These calculated values have been blurred a little, so none is exact

| Formula | Space group | System | Method | Remark | Result |
|---|---|---|---|---|---|
| zinc-blende Si0.5Ge0.5 | - | boron incorporated on the silicon sublattice adjacent to a germanium vacancy, ordered alloy phase | approximate HSE06 | B_Si–v_Ge(0) can rearrange into a lower defect; B_Si(-1) can rearrange into a lower defect; v_Ge(0) can rearrange into a lower defect | binding energy of the complex (> 0 is attractive) for neutral pair from neutral constituents 1.05 eV |
| alpha-Al2O3 | R-3c | calcium incorporated on the aluminum sublattice adjacent to hafnium incorporated on the aluminum sublattice | approximate HSE06 | - | binding energy of the complex (> 0 is attractive) for Ca_Al^{+} + Hf_Al^{+} -> (Ca_Al-Hf_Al)^{2+} 0.15 eV |
| ordered Hf0.5Zr0.5O2 | Pc | nitrogen incorporated on the oxygen sublattice adjacent to titanium incorporated on the hafnium sublattice, ordered alloy phase | approximate HSE06 | - | binding energy of the complex (> 0 is attractive) for N_O^{-} + Ti_Hf^{-} -> (N_O-Ti_Hf)^{2-} -0.83 eV |
| C | Fd-3m | B on C's site next to Sn on C's site | approximate HSE06 | - | binding energy of the complex (> 0 is attractive) for B_C^{-} + Sn_C^{0} + 2 h⁺ -> (B_C-Sn_C)^{+} 3.08 eV |
| Si | - | germanium on a lattice site adjacent to copper in an interstitial position | approximate HSE06 | - | binding energy of the complex (> 0 is attractive) for Fermi energy at the conduction band edge -0.46 eV |
| wurtzite GaN | P63mc | As on N's site next to Si on Ga's site | approximate HSE06 | - | binding energy of the complex (> 0 is attractive) for Fermi energy at the valence band edge -0.47 eV |
| monoclinic Ga2O3 | - | fluorine incorporated on the oxygen sublattice adjacent to a gallium vacancy | approximate HSE06 | v_Ga can rearrange into a lower defect | binding energy of the complex (> 0 is attractive) for F_O^{+} + V_Ga^{0} -> (F_O-V_Ga)^{+} 0.45 eV |
| rutile SnO2 | P42/mnm | N on O's site next to Zn on Sn's site | approximate HSE06 | N_O(+4) may not be converged; the host may rearrange around N_O(+4) | binding energy of the complex (> 0 is attractive) for N_O^{4+} + Zn_Sn^{-} -> (N_O-Zn_Sn)^{3+} 6.19 eV |
| wurtzite AlN | P63mc | Ga on Al's site next to interstitial N | approximate HSE06 | - | binding energy of the complex (> 0 is attractive) for Ga_Al^{0} + N_i^{+} -> (Ga_Al-N_i)^{+} 0.19 eV |
| monoclinic ZrO2 | P21/c | oxygen divacancy | approximate HSE06 | - | binding energy of the complex (> 0 is attractive) for V_O^{+} + V_O^{+} -> (V_O-V_O)^{2+} -0.69 eV |
| GaAs | - | arsenic antisite on the gallium site adjacent to a gallium vacancy | approximate HSE06 | As_Ga–v_Ga can rearrange into a lower defect; v_Ga can rearrange into a lower defect | binding energy of the complex (> 0 is attractive) for Fermi energy at mid-gap 1.6 eV |
| β-Si3N4 | - | boron incorporated on the silicon sublattice adjacent to a nitrogen vacancy | approximate HSE06 | - | binding energy of the complex (> 0 is attractive) for neutral pair from neutral constituents 4.78 eV |
| AlAs | - | silicon incorporated on the aluminum sublattice adjacent to hydrogen in an interstitial position | approximate HSE06 | - | binding energy of the complex (> 0 is attractive) for Si_Al^{+} + H_i^{-} -> (Si_Al-H_i)^{0} 1.2 eV |
| bixbyite In2O3 | Ia-3 | hafnium incorporated on the indium sublattice adjacent to fluorine in an interstitial position | approximate HSE06 | Hf_In–F_i can rearrange into a lower defect; F_i(+1) can rearrange into a lower defect; F_i can rearrange into a lower defect | binding energy of the complex (> 0 is attractive) for Fermi level at the host's own trapped hole's level 0.07 eV |